Estimates for ideal, clean interfaces

Crystal, Functional, Remark, Result
Pnma YCrO₃(001)/R-3m Ba₃V₂O₈(01-12) junction, surrogate r2SCAN+rVV10, -, ideal work of separation (W_sep) 1.52 J/m2
F-43m BAs(100)/Pn-3m Ag₂O(100) junction, surrogate r2SCAN+rVV10, -, ideal work of separation (W_sep) 2.48 J/m2
Fd-3m LaNi₂(100)/Fm-3m LaN(100) junction, surrogate r2SCAN+rVV10, this method failed a lab check: work of separation, ideal work of separation (W_sep) 1.96 J/m2
P6/mmm CoSn(0001)/F-43m BN(111)B junction, surrogate r2SCAN+rVV10, this method failed a lab check: work of separation, ideal work of separation (W_sep) 3.28 J/m2
Bi(0001) on CdF₂(111) (fluorite type), surrogate r2SCAN+rVV10, this method failed a lab check: a work of adhesion's change between two substrates, separation work 0.41 J/m2
Pm-3n V₃Sb(100)/Pm-3m ZrRu(100) junction, surrogate r2SCAN+rVV10, -, ideal work of separation (W_sep) 4.48 J/m2
Fm-3m Au(110)/P6₃/mmc ZrNi₃(10-10) junction, surrogate r2SCAN+rVV10, -, ideal work of separation (W_sep) 3.72 J/m2
P6₃/mmc MoTe₂(0001)/Fdd2 PdF₄(100) junction, surrogate r2SCAN+rVV10, -, ideal work of separation (W_sep) 1.05 J/m2
P-6m2 MoC(10-10) on Pm-3m PbTiO3(100), surrogate r2SCAN+rVV10, this method failed a lab check: work of separation, ideal work of separation (W_sep) 1.38 J/m2
Fd-3m MgAl2O4(100) on R3m CsGeI3(11-20), surrogate r2SCAN+rVV10, -, ideal work of separation (W_sep) 0.6 J/m2
Fm-3m ThSe(100) on I-4 Cu2ZnGeTe4(100), surrogate r2SCAN+rVV10, this method failed a lab check: work of separation, ideal work of separation (W_sep) 0.98 J/m2
P-31m Ta₂N(10-10)/Fm-3m Al(100) junction, surrogate r2SCAN+rVV10, -, ideal work of separation (W_sep) 3.05 J/m2
R-3c Ti₂O₃(01-12)/P4₂/mbc SeO₂(100) junction, surrogate r2SCAN+rVV10, this method failed a lab check: work of separation, ideal work of separation (W_sep) 1.15 J/m2
Fm-3m CoSi₂(110)/P6₃/mmc AuSn(0001) junction, surrogate r2SCAN+rVV10, -, ideal work of separation (W_sep) 2.25 J/m2
Pm-3m SmRh(110)/C2/m BaBiO₃(10-1) junction, surrogate r2SCAN+rVV10, this method failed a lab check: work of separation, ideal work of separation (W_sep) 3.4 J/m2
Fd-3m LaMg₂(100)/Pnnm In₄Se₃(010) junction, surrogate r2SCAN+rVV10, this method failed a lab check: work of separation, ideal work of separation (W_sep) 1.56 J/m2
P-6m2 LiPd(0001)/I4₁/amd Sn(110) junction, surrogate r2SCAN+rVV10, -, ideal work of separation (W_sep) 2.2 J/m2
P6/mmm HfB₂(10-11)/Fd-3m ScNi₂(111) junction, surrogate r2SCAN+rVV10, -, ideal work of separation (W_sep) 4.16 J/m2
Pm-3m ScPd₃(110)/F-43m InP(110) junction, surrogate r2SCAN+rVV10, this method failed a lab check: work of separation, ideal work of separation (W_sep) 2.51 J/m2
R-3m LiRhO₂(10-14)/R-3m KDyS₂(10-14) junction, surrogate r2SCAN+rVV10, -, ideal work of separation (W_sep) 1.14 J/m2
P4₂/mnm TiO₂(110)/F-43m ScAuSn(110) junction, surrogate r2SCAN+rVV10, -, ideal work of separation (W_sep) 1.73 J/m2
I4/m Hf₅Te₄(110)/P6₃/mmc TiSe(10-10) junction, surrogate r2SCAN+rVV10, -, ideal work of separation (W_sep) 0.62 J/m2
Fm-3m Al(111)/P6₃mc MoN(10-11) junction, surrogate r2SCAN+rVV10, -, ideal work of separation (W_sep) 3.09 J/m2
Zn(0001) on WB(112) (α-MoB type), surrogate r2SCAN+rVV10, "this method has passed no lab check, and failed one on pairs that react", separation work 2.19 J/m2